- Li2BaS2 (I4/mmm), temperature: 300: ML-r2SCAN+rVV10 direction-averaged phonon thermal conductivity of the isotopically pure crystal at 300 K from the Boltzmann transport equation with r2SCAN 4.0 W/mK
- CaSr2Sb2 (P-3m1), temperature: 300 K: ML-r2SCAN+rVV10 kL (no isotope scattering) 1.31 W/mK
- KZnInTe3 (C2), temperature: 300: ML-DFT (r2SCAN) direction-averaged phonon thermal conductivity of the isotopically pure crystal at 300 K from the Boltzmann transport equation with r2SCAN 0.67 W/mK
- Ca4ZnSi2N6 (Fddd), temperature: 300 K: ML-DFT (r2SCAN) kL (no isotope scattering) 2.77 W/mK
- ZnInAsS (R3m), temperature: 300 K: ML-DFT (r2SCAN) kL (no isotope scattering) 8.6 W/mK
- calcium silicon nitride (P212121), temperature: 300 K: ML-DFT (r2SCAN) kL (no isotope scattering) 5.1 W/mK
- ZnInPTe (R3m), temperature: 300: ML-r2SCAN+rVV10 direction-averaged phonon thermal conductivity of the isotopically pure crystal at 300 K from the Boltzmann transport equation with r2SCAN 17.7 W/mK
- Cr2SnSe5 (Cmc21), temperature: 300 K: ML-r2SCAN+rVV10 kL (no isotope scattering) 7.1 W/mK
- Al3InGa4N8 (C2): ML-DFT (r2SCAN) direction-averaged phonon thermal conductivity of the isotopically pure crystal at 300 K from the Boltzmann transport equation with r2SCAN 77 W/mK
- In3AsTe4 (I-42m), at 300 K: ML-DFT (r2SCAN) kL (no isotope scattering) 1.52 W/mK
- BaSrGe (F-43m), temperature: 300: ML-DFT (r2SCAN) direction-averaged phonon thermal conductivity of the isotopically pure crystal at 300 K from the Boltzmann transport equation with r2SCAN 2.42 W/mK
- Mn2CrSbO6 (R3), temperature: 300 K: ML-r2SCAN+U kL (no isotope scattering) 9.0 W/mK
- Pu2(CN2)N2 (P-421m), temperature: 300 K: ML-DFT (r2SCAN) kL (no isotope scattering) 4.8 W/mK
- BaAl2TiO6 (C2/c), at 300 K: ML-DFT (r2SCAN) kL (no isotope scattering) 2.71 W/mK
- La3MgFeS7 (P63), temperature: 300 K: ML-DFT (r2SCAN) kL (no isotope scattering) 1.58 W/mK
- Ga6Sb3Te3As (Pbam), temperature: 300: ML-r2SCAN+rVV10 direction-averaged phonon thermal conductivity of the isotopically pure crystal at 300 K from the Boltzmann transport equation with r2SCAN 7.3 W/mK